Approximate values: calculated results with some random noise added.

When a (21-30) ruthenium grain boundary (form 2) containing an interstitial carbon impurity at position 1 is treated with approximate r2SCAN (Ansatz, on a learned potential's structure, mesh ang: 32), the per-defect segregation energy is -1.48 eV.
The (0/−) charge transition level below the CBM obtained with approximate HSE06 for Si on B's site next to a vacancy of N in BN (F-43m) is 1.41 eV.
Applied to crystalline NiRe on top of ZrO2, with 7 interfacial O atoms per nm² (remark: a learned potential made the glass; doubtful), approximate r2SCAN with HSE06 band edges gives the p-type SBH as 2.96 eV.
In the case of In0.25Ga0.75As on (001) GaAs with P substitution for As at the interface (areal density 0.78 × 10¹⁴ cm⁻²), the segregation energy from bulk In0.25Ga0.75As from approximate r2SCAN is -0.07 eV.
For largely disordered LuPd on top of HfO2, with 4.5 interfacial O atoms per nm² (remark: a learned potential made the glass), the unrelaxed work of adhesion at the approximate r2SCAN level of theory is about 4.8 J/m².
Note that the approximate r2SCAN with HSE06 band edges n-type SBH for PtSi deposited on AlGaSb2(001) (remark: this method failed a lab check: a barrier's change between two contacts on one III–V crystal; this method failed a lab check: a barrier's change between two nitrides or other such compounds on Si or Ge) is 0.4 eV.
The value we adopt for the approximate r2SCAN+rVV10 with HSE06 band edges VBO (GaTe − WSi2N4) of monolayer WSi2N4 stacked on monolayer GaTe (remark: this method failed a lab check: barrier for holes) is 0.1 eV.
Q: What is the approximate r2SCAN energy required to form a vacancy for Nb-vacancy-assisted migration of Nb-site Sn in Nb? A: about 2.7 eV.
The value we adopt for the approximate HSE06 max. E_TS over solute jumps of O-vacancy-assisted migration of O-site N in polar orthorhombic HfO2 (+1 charge state) is about 1.58 eV.
Approximate HSE06 predicts the binding energy for neutral pair from neutral constituents (isolated defects minus complex) for a pair made of substitutional Si on the Al site and substitutional Ca on the La site in rhombohedral LaAlO3 to be 5.20 eV.
We consider Sn on C's site next to interstitial C in C (Fd-3m) (remark: Sn_C–C_i(+1) may not be converged), for which the approximate r2SCAN binding energy for Sn_C× + C_i• -> (Sn_C–C_i)• (isolated defects minus complex) is 2.20 eV.
Approximate r2SCAN | O-vacancy-assisted migration of O-site N in tetragonal SnO (-1 charge state) (remark: In r2SCAN, at the highest saddle, a mostly filled level lies 0.15 eV above the host's conduction edge, so with that method's gap the defect may not hold this charge there) | migration barrier in the (0 0 1) plane | about 1.6 eV
For monolayer Mo0.5W0.5S2 stacked on monolayer PtS2 (remark: this method failed a lab check: barrier for holes), we find the approximate r2SCAN+rVV10 with HSE06 band edges VBO (PtS2 − Mo0.5W0.5S2) to be about -0.5 eV.
Within approximate r2SCAN+rVV10, the interface separation energy for I41/amd YSi2(001) grown on Imm2 Cu2GeTe3(010) comes to about 1.37 J/m².
